Estimated by a model fitted to DFT

crystal, symmetry, system, method, remark, result
molybdenite (MoS2), #194, Cl in an interstitial position complexed with Na in an interstitial position (Cl(i)–Na(i)), ML-predicted DFT-HSE06, -, binding energy Eb for EF at midgap (isolated defects minus complex) 0.1 eV
α-Al2O3, -, Ga substitutional on Al complexed with a N substitutional on O (GaAl–NO), ML-DFT-HSE06, shallow levels aren't counted, (-/3-) thermodynamic transition level above the valence band edge 8.05 eV
fluorite CaF2, -, Hf substitutional on Ca complexed with an O substitutional on F (HfCa–OF), ML-predicted DFT-HSE06, shallow levels aren't counted, (3+/2+) thermodynamic transition level above the valence band edge 1.16 eV
wurtzite AlN, P63mc, Ti on Al's site next to interstitial Be, ML-DFT-HSE06, shallow levels aren't counted, (2+/+) thermodynamic transition level above the valence band edge 3.13 eV
monoclinic ZrO2, P21/c, In on Zr's site next to interstitial Li, ML-predicted DFT-HSE06, -, binding energy Eb for In(Zr)^{0} + Li(i)^{+} ⇌ (In(Zr)–Li(i))^{+} (isolated defects minus complex) 0.26 eV
ordered Hf0.5Zr0.5O2, #7, "La substitutional on Hf complexed with a Si substitutional on Zr (LaHf–SiZr), an ordered alloy", ML-predicted DFT-HSE06, -, binding energy Eb for EF at midgap (isolated defects minus complex) 0.63 eV
alpha-Ge, -, substitutional P impurity complexed with a substitutional Zn impurity (PGe–ZnGe), estimated DFT-HSE06, -, binding energy Eb for EF at midgap (isolated defects minus complex) 0.9 eV
zinc-blende ZnS, F-43m, As on S's site next to interstitial Ni, ML-predicted DFT-HSE06, -, binding energy Eb for EF at the VBM (isolated defects minus complex) 0.09 eV
c-Si, -, substitutional Sb impurity complexed with Cu in an interstitial position (Sb(Si)–Cu(i)), surrogate DFT-HSE06, shallow levels aren't counted, (2+/+) thermodynamic transition level above the valence band edge 0.63 eV
ferroelectric orthorhombic HfO2, -, Si substitutional on Hf complexed with a W substitutional on Hf (SiHf–WHf), ML-estimated DFT-HSE06, shallow levels aren't counted, (6-/8-) thermodynamic transition level above the valence band edge 5.94 eV
C-type Y2O3, -, Al substitutional on Y complexed with a Sc substitutional on Y (AlY–ScY), ML-estimated DFT-HSE06, -, binding energy Eb for Al(Y)^{+} + Sc(Y)^{0} ⇌ (Al(Y)–Sc(Y))^{+} (isolated defects minus complex) 0.23 eV
h-BN, P63/mmc, P on N's site next to Zn on B's site, ML-estimated DFT-HSE06, shallow levels aren't counted, (+/0) thermodynamic transition level above the valence band edge 2.03 eV